Rough figures, taken from calculations and perturbed at random

With approximate DFT-HSE06, we obtain for the F_O–Mg_Hf complex in o-hafnium dioxide [No. 29] (remark: the host may rearrange around Mg_Hf(0)) a complex binding energy (energy released on pairing) for neutral defects of 5.18 eV.